Surrogate-model predictions (not first-principles results).

When BaMnSc2S5 (space group Cmcm) is calculated with ML-r2SCAN meta-GGA, the electronic contribution to the dielectric constant from r2SCAN is 6.62. We ran ML-r2SCAN meta-GGA on a pair of In_Au and Au_In antisite defects in AuInY (space group No. 189) (charge: 0) and found that its formation energy of a pair of neighbouring anti-site defects is 0.98 eV.